amorphous SiO2/HfO2 stack with an oxide layer whose cations are 75% beryllium and 25% polonium / ML-r²SCAN (remark: a learned potential made the glass; this method failed a lab check; the HfO2 is largely crystalline) / threshold voltage shift: -0.41 V
TaSb/a-ZrO2 / ML-r²SCAN (remark: a learned potential made the glass; this method failed a lab check) / WF_eff: 4.5 eV
PtTe contact to monolayer GaSe / ML-r²SCAN+rVV10 with HSE06 band edges (remark: this method failed a lab check) / ΦBn: 1.4 eV
MoC in P-6m2 / ML-r²SCAN / orientation-averaged linear expansion coefficient α(300 K): 4 10⁻⁶/K
MgAlTeO6 in P1 / ML-r²SCAN+U / bulk modulus B0: 137 GPa
BiInO3/SrTiO3 heterostructure (substrate: AgNbO3(001)) / an ML model of a dielectric-dependent hybrid+SOC (remark: this method failed a lab check) / Ev(BiInO3) - Ev(SrTiO3): 0.6 eV
Y5RhNi2 in Pbam / ML-r²SCAN / enthalpy of formation: -0.4 eV atom⁻¹
SrMgMo4O14 in P-1, at 300 K / ML-r²SCAN / lattice thermal conductivity without isotope scattering: 1.0 W/mK
SrCaMgP2 in Cmc2_1, point defect Cu_{i} / an ML model of the study of a defect (r²SCAN+rVV10, against HSE06's band edges) (remark: further charges may be stable) / formation energy of the defect with the Fermi level at mid-gap, under growth conditions that favour it: 0.8 eV
Ni2Pd3Pt15S20 in P42/m / ML-r²SCAN+D4 / r2SCAN-BTE orientationally averaged lattice thermal conductivity at 300 K in the isotopically pure limit: 27 W/mK
Ba5CeB3H3O13 in P-1 / ML-r²SCAN / enthalpy of formation: -2.8 eV atom⁻¹
KBePO4 in Pna2_1, point defect Ba_{K}, in the growth that favours it most / ML-r²SCAN with HSE06 band edges (remark: further charges may be stable) / defect formation energy at mid-gap: 0.1 eV
Pt3In/In2AsP(110) Schottky contact / ML-r²SCAN with HSE06 band edges (remark: this method failed a lab check) / ΦBn: 0.0 eV
In0.0625Al0.9375Sb/Al0.5625In0.4375Sb on InAs(001) / ML-HSE06+SOC (remark: this method failed a lab check) / Ev(In0.0625Al0.9375Sb) - Ev(Al0.5625In0.4375Sb): -0.3 eV
amorphous Si47C28B16H9 (density 2.253 g/cm³) / ML-r²SCAN (remark: a learned potential made the glass) / ε(0): 14
Zn2CaF6 in Pnnm / ML-r²SCAN and HSE06 / static εr: 7